According to ML-r²SCAN, BaCu deposited on a-HfO₂, with 4.5 interfacial O atoms per nm² (remark: a learned potential made the glass) has a work of separation W_sep without relaxation of 2.6 J/m^2.
At the ML-r2SCAN+rVV10 with HSE06 band edges level, P4/nbm BaAl2Te4(100) on Pnma CaTiO3(100) shows a valence band offset (BaAl₂Te₄ relative to CaTiO₃) of 2.3 eV.
At the ML-r²SCAN level, tetragonal barium arsenide (Ba₃As₂) (I-42d) shows a predicted band gap of 1.0 eV.
At the ML-r²SCAN level, Ir in Au at 400 K shows a Gibbs energy of GB segregation of -0.1 eV.
According to ML-r²SCAN, Bi₃Hf deposited on a-ZrO₂ (remark: a learned potential made the glass) has a work of separation W_sep without relaxation of 1.2 J/m^2.
According to ML-HSE06 + SOC, InAs0.0625P0.9375/In0.4375Al0.5625As on In0.09Ga0.91As(001) (remark: this method failed a lab check) has a conduction band offset (In₀.₄₃₇₅Al₀.₅₆₂₅As relative to InAs₀.₀₆₂₅P₀.₉₃₇₅) of 0.4 eV.
At the ML-r2SCAN with HSE06 band edges level, Si-site Te in tetragonal Cu₂BeSiSe₄ (I-42m) (remark: further charges may be stable) shows a (0/−) charge transition level above the VBM of 1.1 eV.
According to ML-r²SCAN, orthorhombic Mg₂Pd₅Cd (Pbam) has a plasma energy ħω_p of 4.8 eV.
At the ML-r²SCAN level, tetragonal Ti₄Al₅In₅Ir₅W (P4/m) shows a compression modulus of 157 GPa.
At the ML-r²SCAN level, tetragonal ErMnCoSi₂ (P4/nmm) shows a compression modulus of 129 GPa.
According to ML-r²SCAN, a (01-12)-oriented surface of gamma-Be₂(BO₃)F has an ionization potential of 7.9 eV.
At the ML-r2SCAN+rVV10 with HSE06 band edges level, a film of DyNiSb(100) on BaSnO₃(100) (remark: 4f levels left out) shows a valence band offset (DyNiSb relative to BaSnO₃) of 3.3 eV.